According to ML-r2SCAN+rVV10, monoclinic Cs8AgHg4Cl21 (cesium silver mercury chloride) (P2_1) has a me* of 5.5 m₀. According to ML-r2SCAN+rVV10, triclinic C16H16NiN6O8 (P-1) has a me* of 7.0 m₀. According to ML-DFT-r2SCAN, orthorhombic Sn2OBrF (Cmme) has a me* of 0.43 m₀. At the ML-DFT-r2SCAN level, monoclinic LiBi4Mg2O4F9 (C2/c) shows a me* of 0.73 m₀. According to ML-r2SCAN+rVV10, monoclinic C2H11N9O8 (Cc) has a me* of 20.4 m₀. According to ML-DFT-r2SCAN, rhombohedral CsRb2Au3Sb2 (cesium rubidium gold antimonide) (R-3m) has a me* of 0.28 m₀. According to ML-r2SCAN+rVV10, Cs3K2SnP3 (P21/c) has a me* of 0.40 m₀. At the ML-r2SCAN+rVV10 level, monoclinic C10H6Cd2O10 (C2/c) shows a me* of 5.8 m₀. According to ML-DFT-r2SCAN, Ba3Sr2CaNi6O18 (P-1) has a me* of 7.3 m₀. According to ML-r2SCAN+U, Li2FeF4 (I4/m) has a me* of 2.57 m₀. According to ML-r2SCAN+rVV10, triclinic C13H12F3BrO2 (P-1) has a me* of 7.2 m₀. At the ML-r2SCAN+rVV10 level, Cs2Rb6Pb5Cl6F18 (I4/mmm) shows a me* of 0.92 m₀.